Surrogate-model predictions

Calculations on Li on Zr's site next to interstitial H in HfZrO4 (Pc) (an ordered alloy) with ML-estimated hybrid DFT (HSE06) yield a binding energy (positive means attraction) for neutral defects of 5.15 eV.
Calculations on Na on Zn's site next to Re on Zn's site in wurtzite ZnO (P63mc) with estimated hybrid DFT (HSE06) yield a binding energy (positive means attraction) for Na_{Zn}[1-] + Re_{Zn}[3+] → (Na_{Zn}–Re_{Zn})[2+] of 1.39 eV.
With ML-estimated hybrid DFT (HSE06), we obtain for Ti on Si's site next to interstitial Co in 4H-SiC (P63mc) a binding energy (positive means attraction) for Fermi energy at the valence band edge of 0.53 eV.
With ML-hybrid DFT (HSE06), we obtain for Cl on N's site next to Sc on Al's site in wurtzite AlN (P63mc) a binding energy (positive means attraction) for Fermi energy at the valence band edge of 0.23 eV.